Rough figures, taken from calculations and perturbed at random

WS2, interstitial Mn atoms, q = +2, bulk 2H, unpaired electrons: 5 | approximate r2SCAN | activation energy for migration (within the (0 0 1) plane): 0.76 eV
α-Al2O3, C_O-H_i pair | approximate HSE06 (remark: C_O–H_i(+7) may not be converged; C_O(+6) may not be converged) | energy released by the reaction C_O(+6) + H_i(+1) → C_O–H_i(+7): -2.48 eV
m-HfO2, Nb on Hf's site next to interstitial N | approximate HSE06 (remark: Nb_Hf–N_i can rearrange into a lower defect; N_i can rearrange into a lower defect) | binding energy (positive if they attract) (between neutral defects): 1.93 eV
alpha-quartz SiO2, Li_i interstitial beside a B_Si substitution | approximate HSE06 | binding energy (positive if they attract) (Fermi level at the valence band's top): -0.43 eV
AlN, Mn_i^+2, wurtzite, unpaired electrons: 5 | approximate r2SCAN | energy barrier for diffusion (excluding formation) (within the (0 0 1) plane): 1.24 eV
4H-SiC in P63mc, H_i-H_i complex | approximate HSE06 | binding energy (positive if they attract) (H_i(+1) + H_i(+1) → H_i–H_i(+2)): -0.37 eV
wurtzite GaN, substitutional Al on the Ga site and a vacancy left by a missing N atom on neighbouring sites | approximate HSE06 | binding energy (positive if they attract) (Al_Ga(0) + v_N(+1) → Al_Ga–v_N(+1)): -0.92 eV
HfZrO4 in Pc, single F atom replacing O next to a single C atom replacing O, an ordered alloy | approximate HSE06 | association energy for C_O(-2) + F_O(0) → C_O–F_O(-2): 0.32 eV
CaF2 in Fm-3m, lanthanum atom occupying a calcium site beside lanthanum on the calcium site | approximate HSE06 | complex binding energy, La_Ca(0) + La_Ca(+1) → La_Ca–La_Ca(+1): 0.67 eV
silicon, substitutional C on the Si site with the Te-on-Si substitution as its nearest neighbour | approximate HSE06 | fixed-charge binding energy for C_Si(0) + Te_Si(0) → C_Si–Te_Si(0): 1.23 eV
monoclinic ZrO2 in P21/c, Hf on Zr's site next to Ti on Zr's site | approximate HSE06 | transition level above valence band (+1/0): 0.23 eV
hexagonal BN, interstitial H next to interstitial H | approximate HSE06 (remark: H_i–H_i(+2) is lower with its parts further apart) | binding energy (positive if they attract) (Fermi level at the valence band's top): -0.99 eV